Within ML-DFT-r2SCAN, Si33C12N4 (P2_1) is found to have a bulk modulus K of 150 GPa.

Within ML-r²SCAN+U and PBEsol+U, Cs2ErThAgP2Se9 (P-31c) is found to have an ε(0) of 10.4.

C10H24GaN3 (P-1) was studied in ML-DFT-r2SCAN, where its ε(0) equals 3.77.

The (20-25) facet of Sc3ZrAu4 intermetallic (R-3m) was studied in ML-DFT-r2SCAN, where its work function Φ equals 3.45 eV.

(Gd,Te)Ox-inserted amorphous SiO2/HfO2 (inserted cations: 75% Gd, 25% Te) was studied in ML-DFT-r2SCAN (remark: a learned potential made the glass; this method failed a lab check; the HfO2 is largely crystalline), where its threshold voltage shift equals -0.466 V.

a-SiTaScOxNy (Si:Ta:Sc = 68:20:12, O:N = 94:6) was studied in an ML model of a learned potential, where its specific mass equals 3.43 g/cm^3.

TiAl3(112) [I4/mmm]/CsCl(110) [Pm-3m] was studied in ML-r²SCAN+rVV10 (remark: this method failed a lab check), where its work of interfacial separation equals 0.42 J/m2.

Within ML-DFT-r2SCAN, Ti4PdN2 (titanium palladium nitride) (Cmcm) is found to have an E_f of -1.34 eV per atom.

HfIrSn4 intermetallic (Amm2) was studied in ML-DFT-r2SCAN, where its shear modulus equals 44.1 GPa.

ZnScAlTe2Se2 (P1) was studied in ML-r²SCAN and r²SCAN+rVV10, where its clamped-ion dielectric permittivity ε(∞) equals 7.25.

Within ML-DFT-r2SCAN, amorphous Te36Hf35Ta29 oxide (remark: a learned potential made the glass) is found to have a static dielectric constant of 17.7.

the CaSnO3/NaSbO3 heterojunction, pseudomorphic on LaAlO3(001) was studied in an ML model of a dielectric-dependent hybrid+SOC (remark: this method failed a lab check), where its ΔEv (CaSnO3 relative to NaSbO3) equals 0.36 eV.

HfTeO (P3m1) was studied in ML-r²SCAN+D4, where its mean κ_lat at 300 K with no phonon–isotope scattering (r2SCAN phonon BTE) equals 9.5 W/m-K.

a-Si0.3As0.14Sb0.22Se0.34 was studied in ML-r²SCAN+rVV10 (remark: a learned potential made the glass), where its tensile modulus equals 26.9 GPa.

Within ML-DFT-r2SCAN, a PtZn contact to InGaP2(001) is found to have an areal energy density of the interface of 0.76 J/m2.

TiZnFe4W2 (Cmcm) was studied in ML-DFT-r2SCAN, where its free-carrier plasma frequency equals 2.50 eV.